These calculated values have been blurred a little, so none is exact

- hexagonal GaN, nearest-neighbour pair of an extra Be atom between lattice sites and one B atom in place of a host Ga atom: approximate HSE06 equilibrium binding energy at the conduction band's bottom 1.61 eV
- c-Si, P_Si-C_i complex: approximate HSE06 binding energy for P_Si(+1) + C_i(0) → P_Si–C_i(+1) 0.28 eV
- monoclinic HfO2, Sn on Hf's site next to W on Hf's site: approximate HSE06 (remark: some electrons of W_Hf(-3) may be the host's own) binding energy for E_F pinned at the conduction band's bottom -0.44 eV
- zinc-blende GaAs, gallium atom occupying an arsenic site next to a Li_i interstitial: approximate HSE06 pair binding energy (Ga_As(0) + Li_i(+1) → Ga_As–Li_i(+1)) 0.3 eV
- HfZrO4 [Pc], Si_Hf substitutional defect in the first coordination shell of a single W atom replacing Hf, an ordered alloy: approximate HSE06 binding energy of the pair in charge state +2 0.29 eV